Learned estimates of DFT results for materials that may not exist (not simulated directly):

Ra2SiS4 (space group P2_1/m, #11), 300 K / ML-r2SCAN+rVV10 / isotopically pure lattice thermal conductivity: 1.1 W m-1 K-1
AcOTe (space group C2/m), temperature: 300 / ML-r²SCAN / lattice contribution to the thermal conductivity at room temperature (directional average, single isotope per element, r2SCAN + BTE): 3 W m-1 K-1
CsCa2InTe4 (space group Pnma, #62), temperature: 300 / ML-r2SCAN+rVV10 / lattice contribution to the thermal conductivity at room temperature (directional average, single isotope per element, r2SCAN + BTE): 0.6 W m-1 K-1
CdBe4S5 (space group P-4m2), temperature: 300 / ML-r2SCAN+rVV10 / lattice contribution to the thermal conductivity at room temperature (directional average, single isotope per element, r2SCAN + BTE): 19 W m-1 K-1
BaSr2Ta2Si2N8 (space group Pca2_1, #29), temperature: 300 / ML-r²SCAN / lattice contribution to the thermal conductivity at room temperature (directional average, single isotope per element, r2SCAN + BTE): 1.1 W m-1 K-1
CrYF6 (space group R-3, #148), 300 K / ML-r2SCAN+U / isotopically pure lattice thermal conductivity: 2.9 W m-1 K-1
NaAgTc2O8 (space group P-3m1, #164), 300 K / ML-r²SCAN / isotopically pure lattice thermal conductivity: 0.8 W m-1 K-1
CsSbS2 (space group P2_1/c, #14) / ML-r2SCAN+rVV10 / lattice contribution to the thermal conductivity at room temperature (directional average, single isotope per element, r2SCAN + BTE): 0.6 W m-1 K-1